Predictions of a model fitted to DFT for materials that may not exist (not simulated directly).

Calculations on F-43m CdSe(110) covered by P63mc ZnO(0001)A with ML-r2SCAN+rVV10 with HSE06 band edges yield an Ev(ZnO) - Ev(CdSe) of -0.99 eV.

With ML-r2SCAN+rVV10 with HSE06 band edges, we obtain for P3121 GaPO4(10-10) covered by Fd-3m Si(110) an Ev(Si) - Ev(GaPO4) of 5.08 eV.

With ML-r2SCAN+rVV10, we obtain for a (210)-oriented surface of cubic Be2O6PdSn (No. 225) a surface energy per unit area of 1.75 J/m2.

Calculations on a dilute P solute in W (Im-3m) with ML-r2SCAN yield an E_sol relative to the pure solute element of 1.39 eV.

With ML-r2SCAN, we obtain for a (0001)-oriented surface of trigonal Br6CsLaSr (No. 163) an ionization potential (IP) of 6.85 eV.

Calculations on F-43m GaAs(110) with a P-3m1 HfS2(0001) overlayer with ML-r2SCAN+rVV10 (remark: this method failed a lab check) yield a work of separation of 0.22 J/m2.

With ML-r2SCAN, we obtain for orthorhombic B3Fe2 (No. 63) an intrinsic resistivity at 300 K of 36.7 micro-ohm cm.

With ML-HSE06 with spin-orbit coupling, we obtain for orthorhombic CoFe2S3 (No. 44) a predicted energy band gap of 1.74 eV.

Calculations on Be4B deposited on Si(001) with ML-r2SCAN yield an interfacial energy of 1.49 J/m2.

Calculations on single-layer SnS supported on CoSi2(111) with ML-r2SCAN+rVV10 yield an energy per unit area to separate the interface into unrelaxed slabs of 0.79 J/m2.

With ML-r2SCAN+rVV10, we obtain for the (0001) surface of Tl3Ta2Se4 (R3m) a surface energy per unit area of 0.31 J/m2.

With ML-r2SCAN, we obtain for LaBiTc2O10 (Pc) a predicted energy band gap of 2.49 eV.